Estimates, from a fitted model

ML-estimated polycrystalline bulk modulus [GPa]:
TiNbSiC | 190
BaPd₂WS₆ | 34
orthorhombic HNiBr₃ (Pnma) | 17
ScBPt₃ | 200
V0.64Mo0.36O2 | 200
La₀.₀₅Tm₁.₉₅Ir₂O₇ | 200
CaMg(TiO₃)₂ | 170
Nb₂SnN | 190